Y3Rh7Pd2 [R-3m] by ML-DFT-PBEsol → intrinsic resistivity at 300 K 51 uOhm cm
TiHfSiB3 [P3m1] by ML-DFT (r2SCAN) → intrinsic resistivity at 300 K 14.0 uOhm cm
Mg2PtGe [P63/mmc] by ML-PBEsol + spin-orbit coupling → intrinsic resistivity at 300 K 18.4 uOhm cm
Sc2TlN [P63/mmc] by ML-DFT (r2SCAN) → intrinsic resistivity at 300 K 18.9 uOhm cm